Estimates for ideal, clean interfaces

[ML-r2SCAN+rVV10] K₂PdCl₄(100) covered by NbSe₃(10-1) (remark: this method failed a lab check: work of separation): interface separation energy = 0.23 J/m^2
[ML-r2SCAN+rVV10] Pnma Ca2Ge(100) on F-43m Li2AgSb(100): interface separation energy = 1.39 J/m^2
[ML-r2SCAN+rVV10] TiC(100) covered by WP₂(010): interface separation energy = 1.8 J/m^2
[ML-r2SCAN+rVV10] P21/m ZrTe3(10-1) on Fd-3m LaPt2(110): interface separation energy = 1.7 J/m^2